Surrogate-model predictions for known or invented materials

When crystalline W$_{3}$Zr on an a-ZrO$_{2}$ substrate is calculated with ML-DFT-r2SCAN (remark: a learned potential made the glass; this method failed a lab check), the effective work function is 3.76 eV.

We ran ML-DFT-r2SCAN on FeAl on amorphous ZrO2 (remark: a learned potential made the glass; this method failed a lab check) and found that its effective work function is 3.71 eV.

We ran ML-DFT-r2SCAN on W$_{3}$Os on an a-HfO$_{2}$ substrate (remark: a learned potential made the glass; this method failed a lab check) and found that its effective work function is 3.97 eV.

We ran ML-DFT-r2SCAN on Cd$_{3}$Ag on an a-SiO$_{2}$ substrate (remark: a learned potential made the glass; this method failed a lab check) and found that its effective work function is 3.89 eV.

We ran ML-DFT-r2SCAN on TiSi on an a-HfO$_{2}$ substrate (remark: a learned potential made the glass; this method failed a lab check) and found that its effective work function is 3.72 eV.

We ran ML-DFT-r2SCAN on Y3Ru on amorphous ZrO2 (remark: a learned potential made the glass; this method failed a lab check) and found that its effective work function is 3.56 eV.

When PtRh on an a-Al$_{2}$O$_{3}$ substrate, interfacial oxygen 7 nm⁻² is calculated with ML-DFT-r2SCAN (remark: a learned potential made the glass; this method failed a lab check), the effective work function is 6.49 eV.

When Ag$_{3}$Zr on an a-HfSiO$_{4}$ substrate is calculated with ML-DFT-r2SCAN (remark: a learned potential made the glass; this method failed a lab check), the effective work function is 4.04 eV.

When AuV on an a-SiO$_{2}$ substrate is calculated with ML-DFT-r2SCAN (remark: a learned potential made the glass; this method failed a lab check), the effective work function is 4.36 eV.

We ran ML-DFT-r2SCAN on crystalline OsC on an a-ZrO$_{2}$ substrate (remark: a learned potential made the glass; this method failed a lab check) and found that its effective work function is 4.46 eV.

We ran ML-DFT-r2SCAN on PtTi on an a-HfSiO$_{4}$ substrate (remark: a learned potential made the glass; this method failed a lab check) and found that its effective work function is 4.11 eV.

We ran ML-DFT-r2SCAN on Sr$_{3}$Al on an a-ZrO$_{2}$ substrate (remark: a learned potential made the glass; this method failed a lab check) and found that its effective work function is 3.53 eV.